Estimated by a model fitted to DFT

According to ML-r2SCAN+rVV10, the AuSn(10-10)/SrGeTeO6(11-20) interface (remark: this method failed a lab check: work of separation) has a work of separation W_sep of 1.55 J/m².
According to ML-r2SCAN+rVV10, the rubidium oxide (110)/thallium indium disulfide (0001) interface has a work of separation W_sep of 0.65 J/m².
According to ML-r2SCAN+rVV10, La(111) on PbWO4(001) (scheelite structure) (remark: this method failed a lab check: a work of adhesion's change between two substrates) has a work of separation W_sep of 1.41 J/m².
According to ML-r2SCAN+rVV10, the NaErS2(10-14)/magnesium bromide (0001) interface has a work of separation W_sep of 0.22 J/m².
According to ML-r2SCAN+rVV10, the cubic cadmium selenide (111)A/cubic germanium telluride (111) interface has a work of separation W_sep of 0.63 J/m².
According to ML-r2SCAN+rVV10, the rhodium silicide (111)/titanium ditelluride (0001) interface has a work of separation W_sep of 1.66 J/m².
According to ML-r2SCAN+rVV10, the gallium(111)/arsenic triselenide (010) interface (remark: this method failed a lab check: work of separation) has a work of separation W_sep of 0.67 J/m².
According to ML-r2SCAN+rVV10, the SrCu2O2(100)/AlGa3N4(010) [wurtzite (11-20)] interface has a work of separation W_sep of 2.09 J/m².
At the ML-r2SCAN+rVV10 level, the Hf2Ge(211)/RbLuSe2(0001) interface (remark: this method failed a lab check: work of separation) shows a work of separation W_sep of 0.34 J/m².
According to ML-r2SCAN+rVV10, the hexagonal molybdenum ditelluride (0001)/neodymium oxyselenide (0001) interface has a work of separation W_sep of 0.38 J/m².
At the ML-r2SCAN+rVV10 level, the aluminum arsenide (110)/lanthanum scandate (100) interface shows a work of separation W_sep of 1.92 J/m².
According to ML-r2SCAN+rVV10, P63/mmc Hf(10-11) on Pnma TiB(001) has a work of separation W_sep of 5.36 J/m².
According to ML-r2SCAN+rVV10, P63mc ZnO(0001)A on R-3 CrBr3(0001) has a work of separation W_sep of 0.43 J/m².
At the ML-r2SCAN+rVV10 level, the rhombohedral gallium oxide (0001)/chromium nitride (100) interface shows a work of separation W_sep of 1.53 J/m².
According to ML-r2SCAN+rVV10, the technetium(10-11)/ditantalum nitride (10-10) interface has a work of separation W_sep of 4.69 J/m².
According to ML-r2SCAN+rVV10, I4/mmm TiGa3(101) on I4/mmm Sr2ZnN2(001) (remark: this method failed a lab check: work of separation) has a work of separation W_sep of 1.03 J/m².
At the ML-r2SCAN+rVV10 level, the ruthenium(10-10)/bismuth indate (110) interface (remark: this method failed a lab check: work of separation) shows a work of separation W_sep of 1.74 J/m².
At the ML-r2SCAN+rVV10 level, the manganese arsenide (10-10)/silver gallium selenide (103) interface (remark: this method failed a lab check: work of separation) shows a work of separation W_sep of 0.91 J/m².
At the ML-r2SCAN+rVV10 level, the Ca3SnO(100)/potassium bromide (110) interface shows a work of separation W_sep of 0.46 J/m².
According to ML-r2SCAN+rVV10, P63/mmc Zr(0001) on Pnma YScO3(110) (remark: this method failed a lab check: work of separation) has a work of separation W_sep of 2.22 J/m².
At the ML-r2SCAN+rVV10 level, the interface between thallium(0001) and K-ended potassium magnesium fluoride (001) (remark: this method failed a lab check: a work of adhesion's change between two substrates) shows a work of separation W_sep of 0.25 J/m².
According to ML-r2SCAN+rVV10, the calcium monophosphide (10-10)/potassium niobate (010) interface has a work of separation W_sep of 1.25 J/m².
According to ML-r2SCAN+rVV10, the MgAg(100)/YRh2(100) interface has a work of separation W_sep of 2.58 J/m².
At the ML-r2SCAN+rVV10 level, the Ta2Te3(20-1)/potassium cuprate(III) (010) interface (remark: this method failed a lab check: work of separation) shows a work of separation W_sep of 0.23 J/m².
At the ML-r2SCAN+rVV10 level, the CuAl(11-2)/magnesium oxide (100) interface (remark: this method failed a lab check: work of separation) shows a work of separation W_sep of 0.8 J/m².
According to ML-r2SCAN+rVV10, the V2GaC(0001)/Sr2Nb5O9(001) interface has a work of separation W_sep of 2.31 J/m².
According to ML-r2SCAN+rVV10, the Nb4O5(100)/CuAu(110) interface has a work of separation W_sep of 2.68 J/m².
According to ML-r2SCAN+rVV10, the tungsten carbide (11-20)/cubic cadmium selenide (111)A interface (remark: this method failed a lab check: work of separation) has a work of separation W_sep of 1.43 J/m².
According to ML-r2SCAN+rVV10, the Zr5Te4(100)/molybdenum trioxide (100) interface (remark: this method failed a lab check: work of separation) has a work of separation W_sep of 1.53 J/m².
At the ML-r2SCAN+rVV10 level, the dimolybdenum boride (001)/aluminum arsenide (100) interface (remark: this method failed a lab check: work of separation) shows a work of separation W_sep of 3.72 J/m².
According to ML-r2SCAN+rVV10, the aluminum(111)/MgPSe3(0001) interface (remark: this method failed a lab check: work of separation) has a work of separation W_sep of 0.35 J/m².
At the ML-r2SCAN+rVV10 level, the Mn5Ge3(10-10)/palladium diarsenide (110) interface shows a work of separation W_sep of 1.88 J/m².